Machine-learning estimates, not calculations

| compound | system | method | result |
|---|---|---|---|
| baddeleyite (ZrO2) | Cl on O's site next to In on Zr's site | ML-predicted HSE06 | association energy for Cl_O(+1) + In_Zr(-1) → Cl_O–In_Zr(0) 0.88 eV |
| monoclinic HfO2 | nearest-neighbour configuration of the V_O defect and P at a site normally held by Hf | surrogate HSE06 | binding energy in the neutral charge state 1.64 eV |